| crystal | method | remark | result |
|---|---|---|---|
| cubic RhSi(110)/cubic C(110) junction | ML-r2SCAN+rVV10 | this method failed a lab check | ideal work of separation 3.70 J m-2 |
| Ni(Hg) alloy at 700 K | ML-DFT-r2SCAN | - | grain boundary segregation free energy -0.79 eV |